Estimated by a model fitted to DFT

Within ML-estimated r2SCAN+rVV10, WC(10-10) (P-6m2) on top of Nb2B3(010) (Cmcm) is found to have a work of separation per unit area of 5.07 J m⁻².

CaTi2O4(001) (Cmcm) on top of V3Sb(100) (Pm-3n) was studied in ML-estimated r2SCAN+rVV10, where its work of separation per unit area equals 2.33 J m⁻².

Within ML-estimated r2SCAN+rVV10, Ti3AlC(100) (Pm-3m) on top of Nb2Se9(001) (P-1) (remark: this method failed a lab check: work of separation) is found to have a work of separation per unit area of 3.23 J m⁻².

Within ML-estimated r2SCAN+rVV10, W(110) (Im-3m) on top of Pd16S7(110) (I-43m) is found to have a work of separation per unit area of 4.25 J m⁻².

W2C(101) (Pbcn) on top of Mo(110) (Im-3m) was studied in ML-estimated r2SCAN+rVV10, where its work of separation per unit area equals 5.02 J m⁻².

TiGe2(001) (Fddd) on top of ScPd3(111) (Pm-3m) was studied in ML-estimated r2SCAN+rVV10, where its work of separation per unit area equals 3.24 J m⁻².

a film of Cd(0001) on TaN(10−10) (tungsten carbide structure) was studied in ML-estimated r2SCAN+rVV10 (remark: this method has passed no lab check, and failed one on pairs that react), where its interface separation energy equals 0.95 J m⁻².

ZrRh3(110) (Pm-3m) on top of TiS3(10-1) (P21/m) was studied in ML-estimated r2SCAN+rVV10 (remark: this method failed a lab check: work of separation), where its work of separation per unit area equals 3.17 J m⁻².

Within ML-estimated r2SCAN+rVV10, Ti2AlC(0001) (P63/mmc) on top of ZrIr3(100) (Pm-3m) is found to have a work of separation per unit area of 6.13 J m⁻².

Cu2GeTe3(010) (Imm2) on top of ZnGa2O4(110) (Fd-3m) was studied in ML-estimated r2SCAN+rVV10 (remark: this method failed a lab check: work of separation), where its work of separation per unit area equals 0.9 J m⁻².

LaTe(100) (Fm-3m) on top of Nb2AlC(0001) (P63/mmc) was studied in ML-estimated r2SCAN+rVV10, where its work of separation per unit area equals 2.09 J m⁻².

Within ML-estimated r2SCAN+rVV10, Cr3C2(101) (Pnma) on top of SnSe(010) (Cmcm) (remark: this method failed a lab check: work of separation) is found to have a work of separation per unit area of 1.77 J m⁻².

Within ML-estimated r2SCAN+rVV10, Fm-3m LiCl(100) on Pnnm InS(100) is found to have a work of separation per unit area of 0.18 J m⁻².

Within ML-estimated r2SCAN+rVV10, Ce(111) on HfC(110) (rock salt structure) (remark: this method has passed no lab check, and failed one on pairs that react) is found to have an interface separation energy of 4.09 J m⁻².

Co2AlSi2(11-20) (P-3m1) on top of CaSnO3(100) (Pnma) was studied in ML-estimated r2SCAN+rVV10 (remark: this method failed a lab check: work of separation), where its work of separation per unit area equals 1.75 J m⁻².

Within ML-estimated r2SCAN+rVV10, Y5Ge3(0001) (P63/mcm) on top of Ta(110) (Im-3m) is found to have a work of separation per unit area of 3.04 J m⁻².

Within ML-estimated r2SCAN+rVV10, LaYO3(001) (Pnma) on top of ScNbO4(110) (P2/c) is found to have a work of separation per unit area of 1.62 J m⁻².

a film of W(110) on Ta3N5(110) (pseudobrookite type) was studied in ML-estimated r2SCAN+rVV10 (remark: this method failed its lab check), where its interface separation energy equals 2.79 J m⁻².

Within ML-estimated r2SCAN+rVV10, NbGa3(001) (I4/mmm) on top of BaSnO3(100) (Pm-3m) (remark: this method failed a lab check: work of separation) is found to have a work of separation per unit area of 1.89 J m⁻².

Within ML-estimated r2SCAN+rVV10, Zr2InN(0001) (P63/mmc) on top of SiO2(100) (P41212) (remark: this method failed a lab check: work of separation) is found to have a work of separation per unit area of 3.04 J m⁻².

Within ML-estimated r2SCAN+rVV10, Pd(111) (Fm-3m) on top of InAs(110) (F-43m) (remark: this method failed a lab check: work of separation) is found to have a work of separation per unit area of 2.3 J m⁻².

a film of Ce(001) on TaSi2(0001) (C40 type) was studied in ML-estimated r2SCAN+rVV10 (remark: this method has passed no lab check, and failed one on pairs that react), where its interface separation energy equals 3.05 J m⁻².

Within ML-estimated r2SCAN+rVV10, P42/mnm RuO2(110) on P42/mnm MgF2(100) (remark: this method failed a lab check: work of separation) is found to have a work of separation per unit area of 0.57 J m⁻².

P63/mmc NiAs(10-11) on Imma BaAg2(121) was studied in ML-estimated r2SCAN+rVV10, where its work of separation per unit area equals 1.6 J m⁻².